Machine-learning estimates, not calculations

Compound, Case, Theory, Binding energy (isolated defects minus complex) for neutral defects [eV]
m-HfO₂, boron atom occupying a hafnium lattice site paired with a fluorine atom occupying an oxygen lattice site, ML-DFT-HSE06, 5.4